Values estimated by a neural network for materials that may not exist (not calculations).

amorphous La2O3–MgO (53.8 mol% La2O3, 46.2 mol% MgO) by ML-r²SCAN (remark: a learned potential made the glass) → energy of formation per atom -3.18 eV atom⁻¹
GaHg2AgSe4 (I-4), neutral Ga monovacancy (VGa), gallium-rich environment by ML-r2SCAN+rVV10 → formation energy 3.25 eV
amorphous SiO2–P2O5–SrO (76.1 mol% SiO2, 13.6 mol% P2O5, 10.2 mol% SrO) by ML-r2SCAN+rVV10 (remark: a learned potential made the glass) → mass density 2.49 g/cm3
Pt3Cd on amorphous ZrO2 by ML-r²SCAN (remark: a learned potential made the glass) → work of adhesion Wad for rigid separation 1.31 J m⁻²